{"formula": "LaCu2–Ga2AsSb (110) interface", "xc": "ML-r2SCAN", "interfacial energy [J m⁻²]": -1.09}